Values estimated by a neural network for possibly hypothetical materials

ML-r²SCAN+rVV10 predicts that trigonal BaMg$_{2}$P$_{2}$ (10$\bar{1}$1) covered by cubic CaO (100), fit 4 has an interface dipole barrier of -1.0 eV.
ML-r²SCAN+rVV10 predicts that rhombohedral YOF (0001) covered by monoclinic Ba$_{2}$ZnO$_{3}$ (010) has an interface dipole barrier of -0.3 eV.
ML-r²SCAN+rVV10 gives orthorhombic La$_{3}$TaO$_{7}$ (110) covered by trigonal CaZn$_{2}$P$_{2}$ (0001) an interface dipole barrier of 2.0 eV.
ML-r²SCAN+rVV10 gives orthorhombic Au$_{2}$O$_{3}$ (010) covered by orthorhombic YAlO$_{3}$ (001) an interface dipole barrier of -0.8 eV.
ML-r²SCAN+rVV10 predicts that PbFCl-type NdSF (001) covered by cubic GaP (110) has an interface dipole barrier of 0.3 eV.
ML-r²SCAN+rVV10 predicts that orthorhombic ScAlN$_{2}$ (100) [wurtzite (11-20)] covered by monoclinic Pd$_{5}$B$_{2}$ (100) has an interface dipole barrier of 1.2 eV.
ML-r²SCAN+rVV10 gives paraelectric BaAl$_{2}$O$_{4}$ (0001) covered by hexagonal Ru (0001) an interface dipole barrier of 1.6 eV.
ML-r²SCAN+rVV10 predicts that perovskite CaSnO$_{3}$ (010) covered by tetragonal Zr$_{2}$Ni (110) has an interface dipole barrier of -0.2 eV.